Estimated by a model fitted to DFT

* corundum (Al2O3), Na interstitial adjacent to substitutional Ga on the Al site: ML-HSE06 complex binding energy, Ga_Al(-2) + Na_i(+1) → Ga_Al–Na_i(-1) 1.65 eV
* zinc-blende GaAs [F-43m], complex of the Sr-on-Ga substitution and La at a site normally held by Ga at nearest-neighbour separation: surrogate HSE06 stabilization energy of the pair in La_Ga(0) + Sr_Ga(+1) → La_Ga–Sr_Ga(+1) 0.2 eV
* monoclinic HfO2, N on O's site next to interstitial N: ML-predicted HSE06 charge-conserving binding energy for N_O(+2) + N_i(+2) → N_O–N_i(+4) 0.96 eV
* CuAu-type GaInAs$_{2}$, vanadium at an interstitial site adjacent to a Nb dopant on a Ga site, alloy with ordered site occupancy: ML-predicted HSE06 binding energy E$_{b}$ (energy cost of separating the pair) for Nb$_{Ga}$ (q = 0) + vanadium$_{i}$ (q = +1) → (Nb$_{Ga}$–vanadium$_{i}$) (q = +1) 0.6 eV
* Hf0.5Zr0.5O2 in hafnia's polar orthorhombic form, with Hf and Zr in alternate (001) planes, Mg on Hf's site next to interstitial O: surrogate HSE06 pair binding energy (Mg_Hf(-2) + O_i(-2) → Mg_Hf–O_i(-4)) -0.12 eV
* zinc-blende boron nitride, complex formed by vanadium at an interstitial site and boron-site molybdenum: ML-estimated HSE06 (remark: shallow levels aren't counted) charge-state transition level (3+/4+) referenced to the VBM 1.19 eV
* bixbyite Y2O3, As on O's site next to a vacancy of O: ML-estimated HSE06 (remark: shallow levels aren't counted) transition level above valence band (+4/+3) 1.34 eV
* ZB InP, As on In's site next to Sr on In's site: estimated HSE06 energy lowering upon pairing, As_In(+1) + Sr_In(-1) → As_In–Sr_In(0) 0.62 eV
* La2O3 [P-3m1], Co in interstitial configuration with charge +3, hexagonal: ML-estimated r2SCAN migration enthalpy 1.4 eV
* SiC [P63mc], Cr migration by the vacancy mechanism, 4H, on Si's site, paired with a vacancy of Si, charge -1: estimated HSE06 energy barrier for diffusion (excluding formation) 4.22 eV
* wurtzite AlN [P63mc], first-neighbour pair formed by substitutional As on the N site and B at a site normally held by Al: ML-predicted HSE06 (remark: shallow levels aren't counted) ε(+4/+3) referenced to the valence band edge 0.28 eV
* LaAlO3, interstitially diffusing Sr carrying total charge +2, rhombohedral: ML-estimated r2SCAN hopping barrier for long-range diffusion 1.66 eV
* hafnon (HfSiO4), P on Si's site next to interstitial F: ML-predicted HSE06 binding energy of the +2 complex -0.5 eV
* diamond (C), complex of substitutional Pt on the C sublattice and S in place of one C atom: ML-predicted HSE06 neutral complex dissociation energy 4.78 eV
* zinc-blende BAs, Cl at a site normally held by As adjacent to the N interstitial: surrogate HSE06 (remark: shallow levels aren't counted) +1/0 level relative to the VBM 1.2 eV
* wurtzite GaN [P63mc], complex of interstitial Cl and the V_Ga defect at nearest-neighbour separation: ML-predicted HSE06 binding energy for v_Ga(-1) + Cl_i(+1) → v_Ga–Cl_i(0) 3.55 eV